Estimated by a model fitted to DFT

monoclinic Ga2O3, yttrium-on-gallium substitution complexed with an oxygen monovacancy by ML-predicted hybrid DFT (HSE06) (remark: shallow levels aren't counted) → transition level above valence band (+2/0) 2.87 eV
monoclinic HfO2 (space group P21/c), N on O's site next to P on O's site by ML-predicted hybrid DFT (HSE06) (remark: shallow levels aren't counted) → transition level above valence band (+4/+2) 2.24 eV
BN (space group F-43m), Nb on B's site next to interstitial C by ML-hybrid DFT (HSE06) (remark: shallow levels aren't counted) → transition level above valence band (+3/+2) 0.25 eV
4H-SiC, selenium-on-silicon substitution complexed with an iron interstitial by ML-estimated hybrid DFT (HSE06) (remark: shallow levels aren't counted) → transition level above valence band (+3/+2) 0.71 eV
zinc blende GaAs (space group F-43m, No. 216), lithium-on-gallium substitution complexed with a carbon interstitial by estimated hybrid DFT (HSE06) (remark: shallow levels aren't counted) → transition level above valence band (0/-1) 0.81 eV
wurtzite AlN (space group P63mc), In on Al's site next to Sn on Al's site by estimated hybrid DFT (HSE06) (remark: shallow levels aren't counted) → transition level above valence band (+1/-1) 4.44 eV
diamond cubic Si, bismuth at a substitutional site complexed with manganese at a substitutional site by ML-estimated hybrid DFT (HSE06) (remark: shallow levels aren't counted) → transition level above valence band (+1/0) 0.57 eV
rutile TiO2 (space group P42/mnm), interstitial Cu next to interstitial Cu by ML-estimated hybrid DFT (HSE06) (remark: shallow levels aren't counted) → transition level above valence band (+2/0) 3.15 eV